Estimates from a network trained on simulations for real and hypothetical materials:

With ML-r²SCAN, we obtain for tetragonal Fe6 Mn9 Pb1 Tl1 (space group #127) an estimated band gap of 0.00 eV. Calculations on orthorhombic Li2 Mo3 O20 Ti5 (space group #30) with ML-r²SCANh yield a formation energy of -2.75 eV/atom. Calculations on the PtTe2/TiS3 monolayer contact with ML-r²SCAN+rVV10 yield a unrelaxed work of separation of 0.34 J/m². With ML-r²SCAN+rVV10, we obtain for PdAs2S4 (space group R-3m) an estimated band gap of 0.06 eV.